{"compound": "SrNb₄O₁₁", "space_group": "P6₃22", "method": "ML-r²SCAN", "orientation-averaged linear expansion coefficient α(300 K) [ppm/°C]": 7.6}
{"compound": "YAgHgSe₂O", "space_group": "R3̄m", "method": "ML-r²SCAN+rVV10, quasi-harmonic to first order", "r²SCAN orientation-averaged coefficient of linear thermal expansion at 300 K [ppm/°C]": 13.0}
{"compound": "Mn₂AsO₅", "space_group": "C2/c", "method": "ML-r²SCAN, quasi-harmonic to first order", "r²SCAN orientation-averaged coefficient of linear thermal expansion at 300 K [ppm/°C]": 6.8}
{"compound": "Li6Mg7HfP8", "space_group": "F-43m", "method": "ML-r²SCAN+rVV10", "orientation-averaged linear expansion coefficient α(300 K) [ppm/°C]": 12.9}
{"compound": "Sc₃FeRu₂C₆", "space_group": "P4/mmm", "method": "ML-r²SCAN", "orientation-averaged linear expansion coefficient α(300 K) [ppm/°C]": 7.2}
{"compound": "SrMg", "space_group": "Cmcm", "method": "ML-r²SCAN", "orientation-averaged linear expansion coefficient α(300 K) [ppm/°C]": 21.0}
{"compound": "Fe₂Ni₉Cu", "space_group": "P4/mmm", "method": "ML-r²SCAN, quasi-harmonic to first order", "r²SCAN orientation-averaged coefficient of linear thermal expansion at 300 K [ppm/°C]": 11.0}
{"compound": "CsSr₄YAs₄", "space_group": "C2/m", "method": "ML-r²SCAN", "orientation-averaged linear expansion coefficient α(300 K) [ppm/°C]": 14.2}
{"compound": "YNi₅B₂", "space_group": "Immm", "method": "ML-r²SCAN, quasi-harmonic to first order", "r²SCAN orientation-averaged coefficient of linear thermal expansion at 300 K [ppm/°C]": 10.0}
{"compound": "SiRu", "space_group": "Fm3̄m", "method": "ML-r²SCAN", "orientation-averaged linear expansion coefficient α(300 K) [ppm/°C]": 7.9}
{"compound": "Ba₂AlCrGe₂", "space_group": "Cc", "method": "ML-r²SCAN", "orientation-averaged linear expansion coefficient α(300 K) [ppm/°C]": 15.2}
{"compound": "CaLaSi₂", "space_group": "Cmcm", "method": "ML-r²SCAN", "orientation-averaged linear expansion coefficient α(300 K) [ppm/°C]": 11.8}